Estimated by a model fitted to DFT

{"compound": "R-3m Bi (0001) on F-43m AlP (100)", "method": "ML-estimated r2SCAN+rVV10", "remark": "this method failed a lab check: work of separation", "work of separation per unit area [J m-2]": 0.51}
{"compound": "P6/mmm CoSn (10-10) on Pmc2_1 AlGaN2 (010) [wurtzite (10-10)]", "method": "ML-estimated r2SCAN+rVV10", "remark": "this method failed a lab check: work of separation", "work of separation per unit area [J m-2]": 1.93}
{"compound": "P4_2/mnm MoO2 (101) on Pnma YFeO3 (001)", "method": "ML-estimated r2SCAN+rVV10", "remark": "this method failed a lab check: work of separation", "work of separation per unit area [J m-2]": 1.91}
{"compound": "I4_1/amd MoB (001) on P6_3cm YInO3 (10-10)", "method": "ML-estimated r2SCAN+rVV10", "remark": "this method failed a lab check: work of separation", "work of separation per unit area [J m-2]": 1.58}
{"compound": "V (110)–Ti-terminated Ti2SC (0001) (211 MAX type) interface", "method": "ML-estimated r2SCAN+rVV10", "remark": "this method has passed no lab check, and failed one on pairs that react", "interface separation energy [J m-2]": 4.57}
{"compound": "Fm-3m GdSb (100) on Pm-3m ScAl3 (110)", "method": "ML-estimated r2SCAN+rVV10", "work of separation per unit area [J m-2]": 1.58}
{"compound": "Pm-3m TbZn (110) on P4_2/nmc HfO2 (100)", "method": "ML-estimated r2SCAN+rVV10", "remark": "this method failed a lab check: work of separation", "work of separation per unit area [J m-2]": 2.19}
{"compound": "Fm-3m Cu (100) on C222_1 BaNb2O6 (021)", "method": "ML-estimated r2SCAN+rVV10", "remark": "this method failed a lab check: work of separation", "work of separation per unit area [J m-2]": 0.69}
{"compound": "P-6m2 NbN(10-10) on R-3 BaSnF6(01-12)", "method": "ML-estimated r2SCAN+rVV10", "remark": "this method failed a lab check: work of separation", "work of separation per unit area [J m-2]": 0.59}
{"compound": "Pnma Ir2Si (001) on I4_1/a SrMoO4 (001)", "method": "ML-estimated r2SCAN+rVV10", "remark": "this method failed a lab check: work of separation", "work of separation per unit area [J m-2]": 0.83}
{"compound": "P6_3/mmc Ta4AlC3 (0001) on Fm-3m NdTe (100)", "method": "ML-estimated r2SCAN+rVV10", "work of separation per unit area [J m-2]": 2}
{"compound": "Fd-3m ZrMo2 (110) on Fd-3m LaMg2 (110)", "method": "ML-estimated r2SCAN+rVV10", "work of separation per unit area [J m-2]": 2.81}
{"compound": "P43212 ZnP2(001) on R-3c InF3(10-14)", "method": "ML-estimated r2SCAN+rVV10", "work of separation per unit area [J m-2]": 1.04}
{"compound": "Pnma TiB (001) on P6_3/mmc PtSn (10-10)", "method": "ML-estimated r2SCAN+rVV10", "work of separation per unit area [J m-2]": 2.74}
{"compound": "Cmcm LaRh (010) on C2/m Nb6C5 (021)", "method": "ML-estimated r2SCAN+rVV10", "work of separation per unit area [J m-2]": 2.38}
{"compound": "Cmcm YGe (001) on Fm-3m InTe (100)", "method": "ML-estimated r2SCAN+rVV10", "work of separation per unit area [J m-2]": 1.06}
{"compound": "In (101)–Bi2O3 (−101) (bismite type) interface", "method": "ML-estimated r2SCAN+rVV10", "remark": "this method failed a lab check: a work of adhesion's change between two substrates", "interface separation energy [J m-2]": 0.63}
{"compound": "Sc (0001)–Ga2O3 (100) (β-gallia structure) interface", "method": "ML-estimated r2SCAN+rVV10", "remark": "this method failed a lab check: a work of adhesion's change between two substrates", "interface separation energy [J m-2]": 2.38}
{"compound": "Pm-3n V3Si (111) on P6_3/mmc Ti3Al (0001)", "method": "ML-estimated r2SCAN+rVV10", "work of separation per unit area [J m-2]": 4}
{"compound": "Sc (0001)–BaO-terminated BaTiO3 (001) (cubic perovskite type) interface", "method": "ML-estimated r2SCAN+rVV10", "remark": "this method failed a lab check: a work of adhesion's change between two substrates", "interface separation energy [J m-2]": 1.35}
{"compound": "P6/mmm NbB2(10-11) on P63/mmc Ru(0001)", "method": "ML-estimated r2SCAN+rVV10", "work of separation per unit area [J m-2]": 4.22}
{"compound": "I4/mmm In (101) on Im-3 IrAs3 (100)", "method": "ML-estimated r2SCAN+rVV10", "remark": "this method failed a lab check: work of separation", "work of separation per unit area [J m-2]": 1.52}
{"compound": "Pm-3m NiAl(110) on C2/m ZnV2O6(201)", "method": "ML-estimated r2SCAN+rVV10", "remark": "this method failed a lab check: work of separation", "work of separation per unit area [J m-2]": 1.44}
{"compound": "P4/mmm CuAu (110) on P6/mmm YGa2 (10-11)", "method": "ML-estimated r2SCAN+rVV10", "work of separation per unit area [J m-2]": 2.69}